These calculated values have been blurred a little, so none is exact

compound	symmetry	case	functional	remark	result
Si-I	-	Ga at a Si site paired with a Cr interstitial	approximate HSE06	-	binding energy for Ga_Si(-1) + Cr_i(+1) → Ga_Si–Cr_i(0) 0.62 eV
β-Ga2O3	-	single H interstitial and an empty Ga lattice site on neighbouring sites	approximate HSE06	v_Ga–H_i can rearrange into a lower defect; v_Ga can rearrange into a lower defect	binding energy (positive if they attract) (v_Ga(-3) + H_i(+1) → v_Ga–H_i(-2)) 2.74 eV
zinc-blende InP	-	Si in place of one In atom next to the P vacancy	approximate HSE06	-	energy lowering upon pairing, Si_In(+1) + v_P(+2) → Si_In–v_P(+3) -0.5 eV
tungstenite (WS2)	P63/mmc	complex of Cl at a S site and Mo in place of one W atom	approximate HSE06	-	complex binding energy, Cl_S(0) + Mo_W(0) → Cl_S–Mo_W(0) -0.09 eV
polar orthorhombic HfO2	-	nearest-neighbour configuration of one F atom in place of a host O atom and H at an interstitial site	approximate HSE06	-	neutral complex dissociation energy 3.39 eV
monoclinic ZrO2	-	Y substituting for Zr directly beside Sr substituting for Zr	approximate HSE06	-	binding energy at E_F = mid-gap -0.3 eV
wurtzite ZnO	-	Si at a site normally held by Zn with one Li atom in place of a host Zn atom as its nearest neighbour	approximate HSE06	Li_Zn probably holds its hole too weakly here	binding energy when E_F lies at the conduction band's bottom 0.7 eV
diamond	-	Ge on C's site next to N on C's site	approximate HSE06	-	binding energy of the 0 complex 0.66 eV
4H-SiC	-	nearest-neighbour pair of a single C interstitial and the Ge-on-Si substitution	approximate HSE06	-	binding energy (positive if they attract) (between neutral defects) 0.33 eV
zinc-blende BAs	-	complex of substitutional arsenic on the boron sublattice and silicon in place of one boron atom	approximate HSE06	-	energy gain upon As_B(+1) + Si_B(+1) → As_B–Si_B(+2) -0.56 eV
2H-WSe2	-	Nb_W substitution next to P at a Se site	approximate HSE06	-	binding energy with pair and constituents neutral 0.28 eV
bixbyite Y2O3	-	nearest-neighbor pair of a silicon atom occupying an yttrium site and silicon in place of one yttrium atom	approximate HSE06	-	pair binding energy (Si_Y(+1) + Si_Y(+1) → Si_Y–Si_Y(+2)) 0.87 eV
HfZrO4	Pc	Sr on Hf's site next to Ta on Hf's site, an ordered alloy	approximate HSE06	the host may rearrange around Sr_Hf–Ta_Hf(+2); the host may rearrange around Sr_Hf(+1)	energy released by the reaction Sr_Hf(+1) + Ta_Hf(+1) → Sr_Hf–Ta_Hf(+2) -0.37 eV
α-GaN	-	B_Ga substitutional defect in the first coordination shell of Li at a site normally held by Ga	approximate HSE06	-	binding energy, neutral complex from neutral partners 0.39 eV
zircon-type HfSiO4	-	Si_Hf-Ti_Hf pair	approximate HSE06	-	binding energy for all-neutral constituents 0.39 eV
cubic In2O3	-	complex of one Hf atom in place of a host In atom and F on the O sublattice at nearest-neighbour separation	approximate HSE06	-	binding energy for F_O(+1) + Hf_In(+1) → F_O–Hf_In(+2) -0.23 eV
zinc-blende GaP	F-43m	complex of zinc replacing a gallium atom and a hydrogen atom at an interstitial site	approximate HSE06	-	binding energy for Zn_Ga(-1) + H_i(+1) → Zn_Ga–H_i(0) 0.66 eV
MgO	Fm-3m	Na on Mg's site next to Sc on Mg's site	approximate HSE06	-	equilibrium binding energy at mid-gap 0.66 eV
InGaZnO4	P2/m	Al on Zn's site next to Hf on In's site, an ordered alloy	approximate HSE06	-	pair binding energy for a Fermi level at mid-gap -0.47 eV
cubic CaF2	-	substitutional oxygen on the fluorine sublattice next to an extra, interstitial fluorine atom	approximate HSE06	O_F–F_i(+2) has rearranged away from the named sites; the host may rearrange around O_F(+2)	energy released by the reaction O_F(+2) + F_i(0) → O_F–F_i(+2) 1.49 eV
wurtzite AlN	-	nitrogen vacancy beside scandium in place of one aluminum atom	approximate HSE06	-	binding energy of the -1 complex 1.67 eV
zinc-blende CdTe	-	single Ag atom replacing Cd as a nearest neighbour of substitutional In on the Cd site	approximate HSE06	-	binding energy at E_F = the conduction band's bottom 0.6 eV
rutile TiO2	-	1NN complex of Ga substituting for Ti with Ga substituting for Ti	approximate HSE06	sensitive to the host's soft mode; Ga_Ti–Ga_Ti can rearrange into a lower defect	reaction energy gain for Ga_Ti(-1) + Ga_Ti(-1) → Ga_Ti–Ga_Ti(-2) 0.31 eV
diamond-cubic Ge	Fd-3m	Ga substituting for Ge paired with an extra, interstitial Li atom	approximate HSE06	-	binding energy for E_F pinned at the valence band's top 0.66 eV